Q: What does ML-HSE06 give for AlCsSeS [Cc, monoclinic]?
A: The optical dielectric constant is 3.69.

Q: What does ML-r2SCAN give for Ca2Ta2O7 (calcium pyrotantalate) [Cmc21, orthorhombic]?
A: The ε_elec from r2SCAN is 4.15.

Task: estimate the ML-r2SCAN result for Cs4US8C8N8 [P4/n, tetragonal].
Answer: ε_elec from r2SCAN 3.05

Q: What does ML-r2SCAN+U and HSE06 give for BiFeCa2O6 [R-3, rhombohedral]?
A: The optical dielectric constant is 4.94.

Task: estimate the ML-r2SCAN result for Sr2LiGeO4F [P21/m, monoclinic].
Answer: optical dielectric constant 2.99

Q: What does ML-r2SCAN and r2SCAN+rVV10 give for CdIn4P4Se [R3m]?
A: The optical dielectric constant is 9.1.

Q: What does ML-r2SCAN give for HgZrI4 (mercury zirconium iodide) [C2/c, monoclinic]?
A: The ε_elec from r2SCAN is 5.75.

Task: estimate the ML-HSE06, on the structure from r2SCAN result for Lu16HfZr15O56 [Cm].
Answer: optical dielectric constant 3.95